Learned estimates of DFT results (not calculations)

tetragonal Mo3B2(201)/cubic InP(110) by ML-r2SCAN+rVV10 with HSE06 band edges (remark: this method failed a lab check) => electron barrier 0.17 eV
B32 LiGa(100)/rhombohedral LaAlO3(01-12) by ML-r2SCAN+rVV10 with HSE06 band edges (remark: this method failed a lab check) => electron barrier 1.88 eV
rhombohedral Sb(01-15)/rhombohedral KLaTe2(10-14) by ML-r2SCAN+rVV10 with HSE06 band edges (remark: this method failed a lab check) => electron barrier 1.10 eV
monoclinic NbSb2(20-1)/As2Te2Se(0001) (R-3m) by ML-r2SCAN+rVV10 with HSE06 band edges (remark: this method failed a lab check) => electron barrier 0.21 eV
fcc Cu(100)/orthorhombic ScAlN2(110) [wurtzite (10-10)] by ML-r2SCAN+rVV10 with HSE06 band edges (remark: this method failed a lab check) => electron barrier 2.10 eV
Pnma NiGe(001) on R-3c ScBO3(10-14) by ML-r2SCAN+rVV10 with HSE06 band edges (remark: this method failed a lab check) => electron barrier 1.94 eV
fcc Cu(100)/tetragonal TeO2(100), lattice match 3 by ML-r2SCAN+rVV10 with HSE06 band edges (remark: this method failed a lab check) => electron barrier 1.69 eV
P6/mmm VB2(10-11) on P-3m1 Mg3Sb2(10-11), fit 2 by ML-r2SCAN+rVV10 with HSE06 band edges (remark: this method failed a lab check) => electron barrier 0.15 eV
C2/m Pt3Si(110) on Pm-3m BaSnO3(100) by ML-r2SCAN+rVV10 with HSE06 band edges (remark: this method failed a lab check) => electron barrier 0.05 eV
Pm-3m TiIr3(100) on I41/amd HfSiO4(110) by ML-r2SCAN+rVV10 with HSE06 band edges (remark: this method failed a lab check) => electron barrier 2.56 eV
P63/mmc PtSn(10-11) on Pmn21 AgCu2PS4(110) by ML-r2SCAN+rVV10 with HSE06 band edges (remark: this method failed a lab check) => electron barrier 1.53 eV
A15 Nb3Te(110)/cubic ZnSe(110) by ML-r2SCAN+rVV10 with HSE06 band edges (remark: this method failed a lab check) => electron barrier 0.68 eV
P6/mmm ThNi2(10-11) on Fd-3m Ge(100), fit 3 by ML-r2SCAN+rVV10 with HSE06 band edges (remark: this method failed a lab check) => electron barrier 0.58 eV
tetragonal HfH2(112)/rhombohedral InF3(10-14) by ML-r2SCAN+rVV10 with HSE06 band edges (remark: this method failed a lab check) => electron barrier 0.32 eV
tetragonal TiAl(001)/orthorhombic YCrO3(100), lattice match 2 by ML-r2SCAN+rVV10 with HSE06 band edges (remark: this method failed a lab check) => electron barrier 1.32 eV
B32 LiGa(111)/trigonal CaI2(0001) by ML-r2SCAN+rVV10 with HSE06 band edges (remark: this method failed a lab check) => electron barrier 0.45 eV
hexagonal AuSn(10-11)/trigonal CaMg2N2(0001), lattice match 2 by ML-r2SCAN+rVV10 with HSE06 band edges (remark: this method failed a lab check) => electron barrier 2.38 eV
hexagonal NbN(10-10)/cubic RuTe2(100) by ML-r2SCAN+rVV10 with HSE06 band edges (remark: this method failed a lab check) => electron barrier -0.17 eV
NaCl-type InTe(110)/4H SiC(11-20) by ML-r2SCAN+rVV10 with HSE06 band edges (remark: this method failed a lab check) => electron barrier 1.60 eV
P63/mmc Hf(0001) on Fm-3m Cs2GeF6(111) by ML-r2SCAN+rVV10 with HSE06 band edges (remark: this method failed a lab check) => electron barrier 1.14 eV
trigonal ZrTe2(0001)/zircon-type HfSiO4(110) by ML-r2SCAN+rVV10 with HSE06 band edges (remark: this method failed a lab check) => electron barrier 2.79 eV
Pnma Ni2Si(001) on I4/mcm Ba3TiS5(001) by ML-r2SCAN+rVV10 with HSE06 band edges (remark: this method failed a lab check) => electron barrier 0.75 eV
D0a Cu3Al(100)/rhombohedral Ca2PI(0001) by ML-r2SCAN+rVV10 with HSE06 band edges (remark: this method failed a lab check) => electron barrier 1.09 eV
P63/mmc Ti2InN(0001) on Pnma GeS(100) by ML-r2SCAN+rVV10 with HSE06 band edges (remark: this method failed a lab check) => electron barrier 0.57 eV